Estimated by a model fitted to DFT

- Cmce CoGe2(111) on P-3m1 ZrTe2(0001): ML-estimated r2SCAN+rVV10 separation work 0.5 J m⁻²
- NiMnSb(100) on a WSi2(001) substrate: ML-estimated r2SCAN+rVV10 separation work 3.33 J m⁻²